the FeRhSc₂(100) surface [Fm3̄m, no. 225] was studied in ML-r2SCAN+rVV10, where its work function equals 3.51 eV.

Within ML-r2SCAN+rVV10, fcc palladium(100)/tetragonal Ir₃Si(001) (remark: this method failed a lab check) is found to have a work of separation of 4.94 J/m².

a cubic ScPt₃(111) contact to orthorhombic LaOS(110) was studied in ML-r2SCAN+rVV10 with HSE06 band edges (remark: this method failed a lab check), where its electron barrier equals 2.01 eV.

Within ML-r2SCAN with HSE06 band edges, the Al self-interstitial in TiAlGdO₅ [P1̄, no. 2] (remark: further charges may be stable) is found to have a transition level above valence band (0/-1) of 4.67 eV.